# Output of a DFT surrogate

crystal; symmetry; functional; hole mass [m_e]
monoclinic BaAg2GeSeS3; No. 8; ML-r²SCAN+rVV10; 0.49